Values estimated by a neural network for known or invented materials.

[ML-r²SCAN] Sr2TiCu3O7 (P4/mmm): magnetisation μ_0M = 0.001 T